V8In3SnRu4 (space group P4/mmm), Sn and Ru on each other's sites, charge: 0; ML-DFT-r2SCAN; total energy change on exchanging the positions of two nearby atoms: 0.6 eV
junction between InSb0.25P0.75 and Ga0.25In0.75Sb, strained to In0.6875Al0.3125Sb (110); ML-HSE06 with spin–orbit coupling (remark: this method failed a lab check); valence band discontinuity ΔEv (positive if higher in InP0.75Sb0.25): -0.3 eV
GeTe(100) [Fm-3m] on top of CaF2(110) [Fm-3m], lattice match 3; ML-r²SCAN+rVV10 (remark: this method failed a lab check); separation work: 0.3 J/m^2
Al3Os/a-ZrO2 gate stack; ML-DFT-r2SCAN (remark: a learned potential made the glass; this method failed a lab check); gate electrode EWF: 3.7 eV
Sb3Sc/a-ZrO2 gate stack; ML-DFT-r2SCAN (remark: a learned potential made the glass); unrelaxed W_sep: 1.7 J/m^2
film of NiB on In2AsP(110); ML-r²SCAN with HSE06 band edges (remark: this method failed a lab check); electron injection barrier: -0.1 eV
melt-quenched amorphous Zr0.58Si0.35Ge0.07O2; ML-r²SCAN+rVV10 (remark: a learned potential made the glass); ΔEf: -3.3 eV atom⁻¹
Ir3Ni/a-HfSiO4 gate stack, with 7 O/nm² at the interface; ML-DFT-r2SCAN (remark: a learned potential made the glass; this method failed a lab check); gate electrode EWF: 6.2 eV
Ti2CrHO5 (space group R3m, No. 160); ML-r²SCAN+U (remark: without LO-TO splitting); highest phonon wavenumber at q = 0 (without LO–TO splitting): 1933 cm-1
Y2Pt6AlGe (space group R-3m); ML-DFT-r2SCAN; modulus of rigidity (G): 52 GPa
a-Ca0.8In0.2O1.1 on a GaN substrate; ML-r²SCAN with hybrid band edges (remark: a learned potential made the glass; this method failed a lab check); conduction band discontinuity ΔEc (positive if higher in Ca0.8In0.2O1.1): 0.2 eV
HfRu2Bi3 (space group Cmcm, No. 63), (131) face; ML-DFT-r2SCAN; ΔE_ads(OH) at the r²SCAN level: -1.3 eV
Sm3W (space group Pnma, No. 62), (110) face; ML-DFT-r2SCAN; work function φ: 3.0 eV
BaHf7Ti7B20 (space group C2/m, No. 12); ML-DFT-r2SCAN; ΔHf: -0.9 eV atom⁻¹
CrBO3 (space group R-3c, No. 167), (10-14) face, from the bulk band edges; ML-DFT-HSE06; ionization energy: 7.9 eV
Ti4MgGa5 (space group P4/m); ML-DFT-r2SCAN; plasma energy: 3.0 eV
junction between Zn0.6875Mg0.3125O and In0.875Al0.125N, strained to ZnO (0001); ML-HSE06 with spin–orbit coupling (remark: this method failed a lab check); conduction band discontinuity ΔEc (positive if higher in Al0.125In0.875N): -1.3 eV
LaNi4Al8 (space group I4/mmm, No. 139), (112) face; ML-DFT-r2SCAN; surface energy per unit area: 1.6 J/m^2
melt-quenched amorphous Sn0.48Ga0.31W0.21O2.055; ML-r²SCAN with HSE06's shift (remark: a learned potential made the glass; this method failed a lab check); estimated optical band gap (Tauc): 3.5 eV
melt-quenched amorphous Nb0.61Ta0.39O2.5; ML-r²SCAN with HSE06's shift (remark: a learned potential made the glass; this method failed a lab check); estimated optical band gap (Tauc): 4.2 eV
Sr2NiMoO6 (space group Fm-3m); ML-r²SCAN+U and HSE06; ε(0): 24
CaGeAsP (space group Cc, No. 9); ML-r²SCANh; estimated E_gap: 1.7 eV
Ru(10-11)/monolayer InSe contact; ML-r²SCAN+rVV10; unrelaxed work of adhesion: 3.6 J/m^2
melt-quenched amorphous Al0.59Hf0.22Ti0.19O1.705; ML-r²SCAN with HSE06's shift (remark: a learned potential made the glass; this method failed a lab check); estimated optical band gap (Tauc): 4.4 eV
Cr3Mg2NbO6 (space group C2/m, No. 12), (010) face; ML-DFT-r2SCAN; ionization energy: 3.0 eV
melt-quenched amorphous As18S36Se46; ML-r²SCAN with HSE06's shift (remark: a learned potential made the glass; this method failed a lab check); estimated optical band gap (Tauc): 1.7 eV
NdAlO3(11-20) [R-3c] with a ScRh3(111) [Pm-3m] overlayer; ML-r²SCAN+rVV10 with HSE06 band edges (remark: this method failed a lab check; 4f levels left out); electron injection barrier: 1.9 eV
junction between GaSb0.875As0.125 and In0.125Al0.875As0.0625Sb0.9375, strained to Al0.5625Ga0.4375Sb (001); ML-HSE06 with spin–orbit coupling (remark: this method failed a lab check); conduction band discontinuity ΔEc (positive if higher in In0.125Al0.875As0.0625Sb0.9375): 0.7 eV
junction between SrGeO3 and BiIn0.5Ga0.5O3, strained to AgNbO3 (001); an ML model of a dielectric-dependent hybrid with spin–orbit coupling (remark: this method failed a lab check); valence band discontinuity ΔEv (positive if higher in SrGeO3): -0.9 eV
Rh2Se (space group P63/mmc, No. 194); ML-PBEsol with spin–orbit coupling; room-temperature resistivity: 35 μΩ cm
KNdS2 (space group R-3m, No. 166); ML-DFT-HSE06 (remark: 4f levels left out); estimated E_gap: 3.1 eV
Sc5Pb3 on Ga2AsP(110); ML-DFT-r2SCAN; γ_int: -0.9 J/m^2